Estimated by a model fitted to DFT

| Compound | Method | Remark | Work of separation [J/m²] |
|---|---|---|---|
| P63/mcm Zr5Ge3(10-10) on Pca21 CoAsS(100) | estimated r2SCAN+rVV10 | this method failed a lab check: work of separation | 3.03 |
| Pnma CoB(001) on P-6m2 WC(10-11) | estimated r2SCAN+rVV10 | - | 4.65 |